Surrogate-model predictions

Crystal  System  Method  Remark  Transition level above valence band (+2/+1) [eV]
wurtzite GaN  arsenic at a nitrogen site paired with interstitial fluorine  surrogate HSE06  shallow levels aren't counted  0.61